Estimates, from a fitted model

Key facts about As2 Co1 O2 Sr2 Zn2
• ML-estimated Debye temperature θ_D: 245 K